Estimates, from a fitted model

For each compound: ML-estimated volume modulus [GPa]; ML-estimated Debye temperature Θ_D [kelvins]
CaZn(TiO3)2 160 564
barium telluride Ba₂Te 25 152
cobalt aluminum fluoride CoAlF₄ 100 528
ZrNbSe 110 324
cobalt carbide Co₁₃C₂ 210 427
Ge4N5 200 620
LaGe₂Os₂ 140 270
Cs₀.₁Rb₁.₉GeBr₆ 13 131
SiSb₂ 53 245
Mg4O3 130 779
gallium nickel sulfide Ga₂Ni₂S₅ 50 279
SrLa2 20 146
IrTaLi₈I₃O₇ 43 275
Tm0.768Sm0.192Te 58 178
niobium germanide Nb₃.₆₈Ge₀.₃₂ (Pm3̄n) 180 303
Yb0.08Gd0.92Pd3B0.35 150 252